amorphous Ga2Zr2O7 deposited on InAs was studied in ML-r²SCAN with hybrid band edges (remark: a learned potential made the glass; this method failed a lab check), where its conduction-band offset ΔEc (barrier for electrons) equals 2.6 eV. Within ML-r²SCAN with hybrid band edges, amorphous Zr0.9Mg0.1O1.9 deposited on GaN (remark: a learned potential made the glass; this method failed a lab check) is found to have a conduction-band offset ΔEc (barrier for electrons) of 1.4 eV. amorphous Hf0.7Zn0.3O1.7 deposited on GaSb was studied in ML-r²SCAN with hybrid band edges (remark: a learned potential made the glass; this method failed a lab check), where its conduction-band offset ΔEc (barrier for electrons) equals 2.0 eV. amorphous Ca0.6Si0.4O1.4 deposited on 1L-WS2 was studied in ML-r²SCAN with hybrid band edges (remark: a learned potential made the glass; this method failed a lab check), where its conduction-band offset ΔEc (barrier for electrons) equals 3.1 eV. amorphous Ba0.5Zr0.5O1.29N0.14 on InAlAs2 was studied in ML-r²SCAN with hybrid band edges (remark: a learned potential made the glass; this method failed a lab check), where its conduction-band offset ΔEc (barrier for electrons) equals 1.6 eV. amorphous Y0.9Zr0.1O1.55 deposited on InAs was studied in ML-r²SCAN with hybrid band edges (remark: a learned potential made the glass; this method failed a lab check), where its conduction-band offset ΔEc (barrier for electrons) equals 3.2 eV. Within ML-r²SCAN with hybrid band edges, amorphous Sc0.6Si0.4O1.03N0.44 deposited on Si (remark: a learned potential made the glass; this method failed a lab check) is found to have a conduction-band offset ΔEc (barrier for electrons) of 1.6 eV. amorphous Y0.7Ge0.3O1.65 deposited on Si was studied in ML-r²SCAN with hybrid band edges (remark: a learned potential made the glass; this method failed a lab check), where its conduction-band offset ΔEc (barrier for electrons) equals 1.5 eV. amorphous Si0.6Mg0.4O1.6 on Si was studied in ML-r²SCAN with hybrid band edges (remark: a learned potential made the glass; this method failed a lab check), where its conduction-band offset ΔEc (barrier for electrons) equals 2.3 eV. amorphous Si0.8La0.2O1.16N0.5 deposited on GaN was studied in ML-r²SCAN with hybrid band edges (remark: a learned potential made the glass; this method failed a lab check), where its conduction-band offset ΔEc (barrier for electrons) equals 2.9 eV. amorphous Mg0.7Nb0.3O1.45 deposited on 4H-SiC was studied in ML-r²SCAN with hybrid band edges (remark: a learned potential made the glass; this method failed a lab check), where its conduction-band offset ΔEc (barrier for electrons) equals 0.0 eV. Within ML-r²SCAN with hybrid band edges, amorphous CaSiO3 deposited on Si (remark: a learned potential made the glass; this method failed a lab check) is found to have a conduction-band offset ΔEc (barrier for electrons) of 2.1 eV. Within ML-r²SCAN with hybrid band edges, amorphous Ta0.8Tb0.2O2.3 on monolayer WS2 (remark: a learned potential made the glass; this method failed a lab check; 4f levels left out) is found to have a conduction-band offset ΔEc (barrier for electrons) of 1.0 eV. Within ML-r²SCAN with hybrid band edges, amorphous AlTbN2 on GaN (remark: a learned potential made the glass; this method failed a lab check; 4f levels left out) is found to have a conduction-band offset ΔEc (barrier for electrons) of 0.5 eV. amorphous Sc2O3 deposited on InAlAs2 was studied in ML-r²SCAN with hybrid band edges, after melting in r²SCAN (remark: this method failed a lab check), where its conduction-band offset ΔEc (barrier for electrons) equals 1.7 eV. amorphous GaTaO4 deposited on SiGe3 was studied in ML-r²SCAN with hybrid band edges (remark: a learned potential made the glass; this method failed a lab check), where its conduction-band offset ΔEc (barrier for electrons) equals 1.4 eV. amorphous Tm0.7Hf0.3O1.65 on 4H-SiC was studied in ML-r²SCAN with hybrid band edges (remark: a learned potential made the glass; this method failed a lab check; 4f levels left out), where its conduction-band offset ΔEc (barrier for electrons) equals 0.3 eV. Within ML-r²SCAN with hybrid band edges, amorphous Si0.8Ta0.2O2.1 on GaP (remark: a learned potential made the glass; this method failed a lab check) is found to have a conduction-band offset ΔEc (barrier for electrons) of 2.2 eV. amorphous Hf0.9Be0.1O1.9 deposited on 1L-WSe2 was studied in ML-r²SCAN with hybrid band edges (remark: a learned potential made the glass; this method failed a lab check), where its conduction-band offset ΔEc (barrier for electrons) equals 1.6 eV. Within ML-r²SCAN with hybrid band edges, amorphous Ba0.2Zn0.8O deposited on Ge (remark: a learned potential made the glass; this method failed a lab check) is found to have a conduction-band offset ΔEc (barrier for electrons) of 0.6 eV. amorphous Dy0.8Y0.2O1.5 deposited on 1L-WS2 was studied in ML-r²SCAN with hybrid band edges (remark: a learned potential made the glass; this method failed a lab check; 4f levels left out), where its conduction-band offset ΔEc (barrier for electrons) equals 3.0 eV. amorphous Ga0.6Al0.4O1.5 deposited on GaN was studied in ML-r²SCAN with hybrid band edges (remark: a learned potential made the glass; this method failed a lab check), where its conduction-band offset ΔEc (barrier for electrons) equals 1.1 eV. amorphous B0.6Si0.4O1.24N0.31 on 3C-SiC was studied in ML-r²SCAN with hybrid band edges (remark: a learned potential made the glass; this method failed a lab check), where its conduction-band offset ΔEc (barrier for electrons) equals 3.9 eV. Within ML-r²SCAN with hybrid band edges, amorphous ErTaO4 deposited on GaN (remark: a learned potential made the glass; this method failed a lab check; 4f levels left out) is found to have a conduction-band offset ΔEc (barrier for electrons) of 1.6 eV. amorphous Sn0.8Hf0.2O1.22P0.52 deposited on GaN was studied in ML-r²SCAN with hybrid band edges (remark: a learned potential made the glass; this method failed a lab check), where its conduction-band offset ΔEc (barrier for electrons) equals 0.7 eV. amorphous Pr0.9Ti0.1O0.94N0.4 deposited on GaN was studied in ML-r²SCAN with hybrid band edges (remark: a learned potential made the glass; this method failed a lab check; 4f levels left out), where its conduction-band offset ΔEc (barrier for electrons) equals 0.7 eV. Within ML-r²SCAN with hybrid band edges, amorphous Zr0.7La0.3O1.13N0.48 on GaAs (remark: a learned potential made the glass; this method failed a lab check) is found to have a conduction-band offset ΔEc (barrier for electrons) of 1.2 eV. Within ML-r²SCAN with hybrid band edges, amorphous La0.9Zr0.1O1.33P0.15 on GaN (remark: a learned potential made the glass; this method failed a lab check) is found to have a conduction-band offset ΔEc (barrier for electrons) of 1.6 eV. Within ML-r²SCAN with hybrid band edges, amorphous Zr0.4Ti0.6O2 deposited on GaAs (remark: a learned potential made the glass; this method failed a lab check) is found to have a conduction-band offset ΔEc (barrier for electrons) of 0.8 eV. amorphous Hf0.8Nb0.2O2.1 deposited on 4H-SiC was studied in ML-r²SCAN with hybrid band edges (remark: a learned potential made the glass; this method failed a lab check), where its conduction-band offset ΔEc (barrier for electrons) equals 0.3 eV. amorphous Be0.9Er0.1O1.05 deposited on SiGe3 was studied in ML-r²SCAN with hybrid band edges (remark: a learned potential made the glass; this method failed a lab check; 4f levels left out), where its conduction-band offset ΔEc (barrier for electrons) equals 3.5 eV. Within ML-r²SCAN with hybrid band edges, amorphous Tm0.9B0.1O1.09N0.27 deposited on 4H-SiC (remark: a learned potential made the glass; this method failed a lab check; 4f levels left out) is found to have a conduction-band offset ΔEc (barrier for electrons) of 0.1 eV.